Hf4NiN2 (Cmcm) | ML-r²SCAN | Θ_D 414 K